Within ML-r²SCAN, Y4Ca (I4/m) is found to have a ħω_p of 1.85 eV.
Cr3HfMg4N8 (R-3m) was studied in ML-r²SCAN, where its ħω_p equals 1.90 eV.
Within ML-r²SCAN, ordered AuRuGa0.5Al1.5 (Cm) is found to have a ħω_p of 4.62 eV.
Within ML-r²SCAN, Ag10Ga4Mg2Y3 (P3m1) is found to have a ħω_p of 3.90 eV.
Within ML-r²SCAN+rVV10, GaCr2Zn6Y2P11 (P-6m2) is found to have a ħω_p of 2.06 eV.
V3Hf3Rb2Ge3N14 (P4_122) was studied in ML-r²SCAN, where its ħω_p equals 0.98 eV.
Rh3Ag5Ga3Mg2Li (P4/mmm) was studied in ML-r²SCAN, where its ħω_p equals 5.42 eV.
Within ML-r²SCAN, Ni11Cu2Zn8Mg3 (I4cm) is found to have a ħω_p of 4.53 eV.
Al8WPd2 (C2/m) was studied in ML-r²SCAN, where its ħω_p equals 3.44 eV.
Within ML-r²SCAN+rVV10, BiGeTe3 (P2_1/m) is found to have a ħω_p of 2.34 eV.
AlInSr (Ima2) was studied in ML-r²SCAN, where its ħω_p equals 2.36 eV.
Within ML-r²SCAN, AgRh6Si3Al (P-6m2) is found to have a ħω_p of 3.52 eV.